Machine-learning estimates, not calculations

tetragonal Ta₅Si₃(110) with a bcc Li(110) overlayer was studied in ML-r2SCAN+rVV10, where its W_sep equals 2.31 J m⁻².

Within ML-r2SCAN+rVV10, P-6m2 ZrTe(11-20) on Ccce AuSn4(010) is found to have a W_sep of 1.13 J m⁻².

P63/mmc Tb(0001) on P63/mmc Nb2GaC(0001) was studied in ML-r2SCAN+rVV10, where its W_sep equals 3.44 J m⁻².

Within ML-r2SCAN+rVV10, P-3m1 NiTe2(0001) on I4/mcm AgAuF4(112) (remark: this method failed a lab check: work of separation) is found to have a W_sep of 0.44 J m⁻².

Within ML-r2SCAN+rVV10, cubic Pd₃Sn(110) with a fcc Au(111) overlayer is found to have a W_sep of 2.53 J m⁻².

Within ML-r2SCAN+rVV10, cubic CsF(100) with an α-Pt₂Si(100) overlayer (remark: this method failed a lab check: work of separation) is found to have a W_sep of 0.42 J m⁻².

Within ML-r2SCAN+rVV10, Pm-3m TaIr3(111) on P6/mmm YB2(10-11) is found to have a W_sep of 3.95 J m⁻².

Within ML-r2SCAN+rVV10, cubic RbH(110) with a rhombohedral B₆As(10-11) overlayer is found to have a W_sep of 1.25 J m⁻².